Neural-network predictions for real and hypothetical materials (not calculations).

* orthorhombic Pt2AlScO8 (Cmmm): ML-r²SCAN reflectance (550 nm) 19 %
* tetragonal BaMg2Ge (P4/nmm): ML-r²SCAN reflectance (550 nm) 53 %
* hexagonal NiAg3Ga2 (P6_3/mmc): ML-r²SCAN reflectance (550 nm) 64 %
* hexagonal Y6FeSi2 (P-62m): ML-r²SCAN reflectance (550 nm) 44 %
* orthorhombic La3Ir3Au (Cmcm): ML-r²SCAN reflectance (550 nm) 51 %
* orthorhombic Nb2SiGa (Pmmm): ML-r²SCAN reflectance (550 nm) 51 %
* orthorhombic Zr2GaRh (Amm2): ML-r²SCAN reflectance (550 nm) 53 %
* rhombohedral Sc4Pt2CuZn (R-3m): ML-r²SCAN reflectance (550 nm) 33 %
* tetragonal Li4NbNi8RuRh (I4/mmm): ML-r²SCAN reflectance (550 nm) 64 %
* tetragonal Ca12Hf5MnFeRh15 (P4/mmm): ML-r²SCAN reflectance (550 nm) 49 %
* Al39Os4Ru8 (I4/mcm): ML-r²SCAN reflectance (550 nm) 47 %
* tetragonal Hf3Rh2CuInZr2 (P4mm): ML-r²SCAN reflectance (550 nm) 53 %
* orthorhombic Cu5SnSi (Fmm2): ML-r²SCAN reflectance (550 nm) 56 %
* cubic Sr3LaTi2Ge2O12 (Im-3): ML-r2SCAN+U reflectance (550 nm) 11 %
* hexagonal BaZrNi4Ge2 (P-6m2): ML-r²SCAN reflectance (550 nm) 46 %
* tetragonal Sr2NiPt3Si4 (P-4m2): ML-r²SCAN reflectance (550 nm) 57 %
* rhombohedral Sb4S3 (R-3m): ML-r2SCAN+rVV10 reflectance (550 nm) 52 %
* Mn4Nb2Cu2Au (P42nm): ML-r²SCAN reflectance (550 nm) 56 %
* rhombohedral Nb3Cr3Ru2 (R32): ML-r²SCAN reflectance (550 nm) 64 %
* Sr2Pt9Al16 (Immm): ML-r²SCAN reflectance (550 nm) 53 %
* hexagonal SmPtAu (P-62m): ML-r²SCAN reflectance (550 nm) 46 %
* tetragonal Rh3YGa2 (P4/mmm): ML-r²SCAN reflectance (550 nm) 50 %
* orthorhombic Gd3As7 (Cmmm): ML-r²SCAN reflectance (550 nm) 49 %
* ZrISb (C2/m): ML-r2SCAN+rVV10 reflectance (550 nm) 36 %